Machine-learning estimates for possibly hypothetical materials (not calculations).

ML-r2SCAN run on Ni21B6Sb2 (Fm-3m) finished: ΔHf = -0.23 eV/atom